Values estimated by a neural network:

Calculations on the β-Ga$_2$O$_3$(100)–YGa$_6$ interface with ML-r2SCAN yield an interface energy E$_{int}$ of -0.48 J/m2. With ML-r2SCAN, we obtain for the Si(110)–WIr$_3$ interface, with interfacial B an interface energy E$_{int}$ of 0.25 J/m2. With ML-r2SCAN, we obtain for the CdSe(10$\bar{1}$0)–Ba interface an interface energy E$_{int}$ of -4.21 J/m2. With ML-r2SCAN, we obtain for the SiGe(001)–BaSi interface an interface energy E$_{int}$ of 0.23 J/m2. With ML-r2SCAN, we obtain for MoNi4 on Ge(110) an interface energy E$_{int}$ of 0.39 J/m2. Calculations on ScGa on ZnTe(110) with ML-r2SCAN yield an interface energy E$_{int}$ of -0.17 J/m2. With ML-r2SCAN, we obtain for the diamond(111)–VCoSi interface an interface energy E$_{int}$ of 3.86 J/m2. With ML-r2SCAN, we obtain for the AlN(10$\bar{1}$0)–Lu$_5$Si$_3$ interface an interface energy E$_{int}$ of 1.60 J/m2. With ML-r2SCAN, we obtain for the BP(001)–Zr$_5$Si$_3$ interface an interface energy E$_{int}$ of 0.95 J/m2. With ML-r2SCAN, we obtain for the InGaAs$_2$(001)–Pt$_7$Cu interface an interface energy E$_{int}$ of -0.04 J/m2. With ML-r2SCAN, we obtain for the Ge(110)–ScNiSi interface an interface energy E$_{int}$ of 0.52 J/m2. With ML-r2SCAN, we obtain for Pt2Ga3 on GaN(0001) an interface energy E$_{int}$ of 1.44 J/m2. With ML-r2SCAN, we obtain for the 4H-SiC(0001)–NiGa interface an interface energy E$_{int}$ of 1.63 J/m2. With ML-r2SCAN, we obtain for the Si(110)–TiZn$_2$ interface an interface energy E$_{int}$ of 0.50 J/m2. Calculations on the Si(110)–HfIr$_3$ interface with ML-r2SCAN yield an interface energy E$_{int}$ of -0.23 J/m2. With ML-r2SCAN, we obtain for the GaAs(001)–Ni$_2$In$_3$ interface an interface energy E$_{int}$ of 0.91 J/m2. With ML-r2SCAN, we obtain for the AlGaAs$_2$(001)–ZrN interface an interface energy E$_{int}$ of 1.34 J/m2. With ML-r2SCAN, we obtain for the ZnO(000$\bar{1}$)–TiCr$_2$ interface an interface energy E$_{int}$ of -2.68 J/m2. With ML-r2SCAN, we obtain for the InGaP$_2$(001)–Ta$_3$Au interface an interface energy E$_{int}$ of 0.26 J/m2. With ML-r2SCAN, we obtain for the 4H-SiC(0001)–MoIr$_3$ interface an interface energy E$_{int}$ of 0.74 J/m2. Calculations on Eu on O-terminated diamond(001) with ML-r2SCAN yield an interface energy E$_{int}$ of -5.27 J/m2. Calculations on the BeTe(110)–V$_3$Pt interface with ML-r2SCAN yield an interface energy E$_{int}$ of 1.33 J/m2. With ML-r2SCAN, we obtain for the O-terminated diamond(111)–TaAl$_3$ interface an interface energy E$_{int}$ of -5.70 J/m2. With ML-r2SCAN, we obtain for Ti3Ga on α-Ga2O3(0001) an interface energy E$_{int}$ of -3.26 J/m2.